melt-quenched amorphous Te25.8Y9.1O65.2 / an ML model of a learned potential / density: 4.73 g/cm³